formula; space group; functional; photon energy at which the direct absorption coefficient reaches 1 μm⁻¹ [eV]
MgGe2Se4; C2; ML-r2SCAN+rVV10 shifted to the HSE06 gap; 1.98
NaEuP2O7; P2_1/c; ML-r2SCAN shifted to the HSE06 gap; 2.95